A fitted model's guesses for real and hypothetical materials.

[ML-r²SCAN] Y(CN2)F (space group Cmcm, no. 63): highest longitudinal phonon frequency at gamma = 2208 cm-1
[ML-r²SCAN] Cd4Se3S (space group R3m): highest longitudinal phonon frequency at gamma = 281 cm-1
[ML-r²SCAN+U] sodium nickel oxide NaNi4O8 (space group R-3m, no. 166): highest longitudinal phonon frequency at gamma = 683 cm-1
[ML-r²SCAN] barium yttrium oxide Ba2Y2O5 (space group P2_1/c, no. 14): highest longitudinal phonon frequency at gamma = 621 cm-1